ML-r²SCAN predicts that MoSi (space group Pmma) has a phonon-limited resistivity at 300 K of 21 μΩ cm.

ML-r²SCAN+rVV10 predicts that R-3m NaYS2(0001) on R-3m Bi4Se3(0001) (remark: this method failed a lab check) has a work of separation of 0.3 J/m².

ML-HSE predicts that CuTe (space group P-1) has an estimated band gap of 0.0 eV.

ML-r²SCAN+rVV10 predicts that InNi3Sn3TeSe3 (space group Pmmm) has a plasma frequency of 3.0 eV.

ML-r²SCAN gives Cu3B4O9 (space group Cmm2) a mean electron effective mass of 13 m_e.

ML-r²SCAN predicts that Be in Ni at 650 K has a free energy of segregation to grain boundaries of -0.4 eV.

ML-r²SCAN predicts that Ce2Al7 (space group Imma) has a bulk modulus of 74 GPa.

ML-RPBE predicts that the (100) surface of MnHg5Au6I4O3 (space group P4/nmm) has an adsorption energy of H by RPBE of 0.0 eV.

ML-r²SCAN gives GdScN2 (space group R-3m) a hole mass of 0.5 m_e.

ML-HSE gives Hf3ZrMnCrC3N3 (space group C2/m) an estimated band gap of 0.0 eV.

ML-r²SCAN predicts that VIr3 on BeTe(110) has an interface energy of 1.4 J/m².

ML-r²SCAN gives the (102) surface of Y5U4Si6Pd5 (space group P21) a surface energy of 1.4 J/m2.

ML-r²SCAN gives SrAg2Ta2O7 (space group I4/mmm) a mean electron effective mass of 0.4 m_e.

ML-r²SCAN predicts that LaRuIn5 (space group P4/mmm) has a plasma frequency of 4.2 eV.

ML-r²SCAN gives the RuS2(100) surface (space group Pa-3) an ionization energy of 5.1 eV.

ML-HSE gives the Zn4In5AgS14(101) surface (space group Pnma) (from the bulk band edges) an ionization energy of 6.2 eV.